Formula, Space group, Case, Functional, Remark, Result
"interface of β-AlGaO3 with β-Ga1.25Al0.75O3, coherently strained to (001)-oriented β-Ga2O3", -, -, an ML model of a dielectric-dependent hybrid + spin-orbit coupling, this method failed a lab check, conduction band lineup (β-Al0.75Ga1.25O3 measured from β-AlGaO3) -0.27 eV
K3InAs2, P-1, K vacancy, ML-r2SCAN+rVV10 with HSE06 band edges, further charges may be stable, (0/-1) defect level above the top of the valence band 0.29 eV
a-Si0.54P0.25Sr0.14La0.07O1.95, -, -, ML-r2SCAN with HSE06's shift, a learned potential made the glass; this method failed a lab check, predicted Tauc band gap 6.86 eV
Pd4Au2Hg2P, Cmmm, (150) surface, ML-r2SCAN, -, work function Φ 4.76 eV
tetragonal Nd2O2Te(101)/InSe(0001) [P63/mmc] heterostructure, -, -, ML-r2SCAN+rVV10 with HSE06 band edges, 4f levels left out, valence band lineup (Nd2O2Te measured from InSe) 1.31 eV
PdS2 monolayer contacted by Ir(111), -, -, ML-r2SCAN+rVV10 with HSE06 band edges, this method failed a lab check, n-type Schottky barrier 0.75 eV
IrNi2Ag3, Pnma, (111) surface, ML-PBEsol, -, work function Φ 4.61 eV
Ti4NbInBi2O10, Pmmm, -, ML-r2SCAN, -, heat of formation -2.54 eV/atom